Compound & Method & Remark & Result \\
\hline
In$_{0.6875}$Ga$_{0.3125}$As/Al$_{0.125}$Ga$_{0.875}$As$_{0.125}$Sb$_{0.875}$ heterojunction, coherently strained to (001)-oriented InP & ML-HSE06 + spin-orbit coupling & this method failed a lab check & CBM of Al$_{0.125}$Ga$_{0.875}$As$_{0.125}$Sb$_{0.875}$ relative to In$_{0.6875}$Ga$_{0.3125}$As 0.96 eV \\
Al$_{0.73}$Si$_{0.23}$Sc$_{0.04}$O$_{1.28}$N$_{0.23}$ glass & ML-DFT-r2SCAN & a learned potential made the glass & predicted bandgap energy with band tails included 3.54 eV \\